Estimated by a model fitted to DFT

{"formula": "BaPdS2(010) [Cmcm] with an YSi(010) [Cmcm] overlayer", "xc": "ML-estimated r2SCAN+rVV10", "remark": "this method failed a lab check: work of separation", "work of separation [J/m²]": 1.35}
{"formula": "NbO(100) [Pm-3m] with a Ta2Se(001) [P4/nmm] overlayer", "xc": "ML-estimated r2SCAN+rVV10", "work of separation [J/m²]": 1.38}
{"formula": "CsF(100) [Fm-3m] with a Mo(100) [Im-3m] overlayer", "xc": "ML-estimated r2SCAN+rVV10", "remark": "this method failed a lab check: work of separation", "work of separation [J/m²]": 0.52}
{"formula": "NbP(101) [I4_1md] with a Ti4O5(100) [I4/m] overlayer", "xc": "ML-estimated r2SCAN+rVV10", "work of separation [J/m²]": 2.58}
{"formula": "Te2O5(001) [P2_1] with a GeTe(11-20) [R3m] overlayer", "xc": "ML-estimated r2SCAN+rVV10", "work of separation [J/m²]": 0.6}
{"formula": "I-42d CuPN2(101) on P21/m PbTi3O7(001)", "xc": "ML-estimated r2SCAN+rVV10", "work of separation [J/m²]": 1.03}
{"formula": "P63/mmc Ti2AlN(0001) on Fm-3m ScB12(110)", "xc": "ML-estimated r2SCAN+rVV10", "work of separation [J/m²]": 5.72}
{"formula": "I4/mmm In(101) on F-43m AlSb(111)B", "xc": "ML-estimated r2SCAN+rVV10", "remark": "this method failed a lab check: work of separation", "work of separation [J/m²]": 0.94}
{"formula": "ZnS(110) [F-43m] with a NbRh3(111) [Pm-3m] overlayer", "xc": "ML-estimated r2SCAN+rVV10", "remark": "this method failed a lab check: work of separation", "work of separation [J/m²]": 1.89}
{"formula": "R-3m NaRhO2(10-14) on I4/mmm Ba2PbO4(001)", "xc": "ML-estimated r2SCAN+rVV10", "work of separation [J/m²]": 0.89}
{"formula": "TaIr3(111) [Pm-3m] with a Pd3Sn(111) [Pm-3m] overlayer", "xc": "ML-estimated r2SCAN+rVV10", "work of separation [J/m²]": 4.41}
{"formula": "Nb3Au(110) [Pm-3n] with a Ti2AlN(0001) [P6_3/mmc] overlayer", "xc": "ML-estimated r2SCAN+rVV10", "work of separation [J/m²]": 4.51}
{"formula": "Pd2Ge(10-10) [P-62m] with a Ca(110) [Fm-3m] overlayer", "xc": "ML-estimated r2SCAN+rVV10", "work of separation [J/m²]": 2.68}
{"formula": "ZrRu(100) [Pm-3m] with a PdCu3(100) [Pm-3m] overlayer", "xc": "ML-estimated r2SCAN+rVV10", "work of separation [J/m²]": 3.96}
{"formula": "PtSb(10-10) [P6_3/mmc] with an YSi(001) [Cmcm] overlayer", "xc": "ML-estimated r2SCAN+rVV10", "work of separation [J/m²]": 2.04}
{"formula": "TlBiS2(0001) [R-3m] with a TiRu(100) [Pm-3m] overlayer", "xc": "ML-estimated r2SCAN+rVV10", "remark": "this method failed a lab check: work of separation", "work of separation [J/m²]": 1.08}
{"formula": "MoN(10-11) [P6_3mc] with a ScGe(010) [Cmcm] overlayer", "xc": "ML-estimated r2SCAN+rVV10", "work of separation [J/m²]": 2.61}
{"formula": "PdGe(111) [Pnma] with a NiSb(0001) [P6_3/mmc] overlayer", "xc": "ML-estimated r2SCAN+rVV10", "work of separation [J/m²]": 3.03}
{"formula": "MgO(100) [Fm-3m] with a Ta(110) [Im-3m] overlayer", "xc": "ML-estimated r2SCAN+rVV10", "remark": "this method failed a lab check: work of separation", "work of separation [J/m²]": 0.9}
{"formula": "NbB(111) [Cmcm] with an YRh2(111) [Fd-3m] overlayer", "xc": "ML-estimated r2SCAN+rVV10", "work of separation [J/m²]": 3.74}
{"formula": "CuZn(110)/Ti-terminated Ti2SnC(0001) (211 MAX type) interface", "xc": "ML-estimated r2SCAN+rVV10", "remark": "this method has passed no lab check, and failed one on pairs that react", "work of separation [J/m²]": 3.8}
{"formula": "ZnGa2Te4(001) [I-4] with an Ag2F(10-10) [P-3m1] overlayer", "xc": "ML-estimated r2SCAN+rVV10", "remark": "this method failed a lab check: work of separation", "work of separation [J/m²]": 1.29}
{"formula": "Pm-3m MgAu(100) on F-43m ZnSe(100)", "xc": "ML-estimated r2SCAN+rVV10", "remark": "this method failed a lab check: work of separation", "work of separation [J/m²]": 1.18}
{"formula": "ZnGa2O4(111) [Fd-3m] with an Ag(110) [Fm-3m] overlayer", "xc": "ML-estimated r2SCAN+rVV10", "remark": "this method failed a lab check: work of separation", "work of separation [J/m²]": 1.75}
{"formula": "SrGd2O4(001) [Pnma] with a Ta3Al2C(110) [P4_132] overlayer", "xc": "ML-estimated r2SCAN+rVV10", "remark": "this method failed a lab check: work of separation", "work of separation [J/m²]": 2.02}
{"formula": "Im-3m Mo(100) on R-3m Y2C(0001)", "xc": "ML-estimated r2SCAN+rVV10", "work of separation [J/m²]": 2.83}
{"formula": "CdAs2O6(10-10) [P-31m] with a Fe3Al(111) [Fm-3m] overlayer", "xc": "ML-estimated r2SCAN+rVV10", "remark": "this method failed a lab check: work of separation", "work of separation [J/m²]": 3.59}
{"formula": "NbP(001) [I4_1md] with a ZrSi2(001) [Cmcm] overlayer", "xc": "ML-estimated r2SCAN+rVV10", "work of separation [J/m²]": 3.65}
{"formula": "LaRu2(110) [Fd-3m] with a NbIr(100) [P4/mmm] overlayer", "xc": "ML-estimated r2SCAN+rVV10", "work of separation [J/m²]": 4.4}
{"formula": "RbHoO2(10-14) [R-3m] with a La2Zr2O7(110) [Fd-3m] overlayer", "xc": "ML-estimated r2SCAN+rVV10", "work of separation [J/m²]": 0.89}
{"formula": "Pbcn FeAl3Si2(001) on Fm-3m Ag(100)", "xc": "ML-estimated r2SCAN+rVV10", "work of separation [J/m²]": 2.28}
{"formula": "Ba5Ta4O15(0001) [P-3m1] with an Au(100) [Fm-3m] overlayer", "xc": "ML-estimated r2SCAN+rVV10", "remark": "this method failed a lab check: work of separation", "work of separation [J/m²]": 0.58}